Surrogate-model predictions

{"compound": "bixbyite Sc2O3", "system": "C(i) carrying total charge +2", "method": "estimated HSE06", "activation energy for migration [eV]": 1.97}
{"compound": "SiO2", "space_group": "P3221", "system": "O-site C with an adjacent O vacancy, q = +2, α-quartz", "method": "ML-estimated r2SCAN", "kinetic barrier to long-range diffusion [eV]": 3.67}
{"compound": "Ge", "system": "mobile interstitial Mg [0], diamond-cubic", "method": "ML-estimated r2SCAN", "energy barrier for diffusion (excluding formation) [eV]": 1.09}
{"compound": "zinc-blende GaSb", "system": "Be in interstitial configuration with charge +2", "method": "ML-estimated r2SCAN", "long-range migration barrier [eV]": 0.42}